Values estimated by a neural network for possibly hypothetical materials (not calculations).

[ML-r2SCAN meta-GGA] EuAlIn2 in Cmcm: perceptual lightness L* = 81.8
[ML-r²SCAN+rVV10] Zr2CuBi4 in P-4m2: perceptual lightness L* = 78.9
[ML-r2SCAN meta-GGA] CaRhSi4 in Pmma: perceptual lightness L* = 76.7
[ML-r2SCAN meta-GGA] ZrAu6Zn in C2/m: perceptual lightness L* = 80.9
[ML-r2SCAN meta-GGA] BAlO2 in R-3m: perceptual lightness L* = 64.0
[ML-r2SCAN meta-GGA] CaAuAl4Ge2 in R-3m: perceptual lightness L* = 73.1
[ML-r2SCAN meta-GGA] Tb3Ba2Ga3 in Cmcm: perceptual lightness L* = 75.8
[ML-r2SCAN meta-GGA] ScTiZr in P4/nmm: perceptual lightness L* = 78.7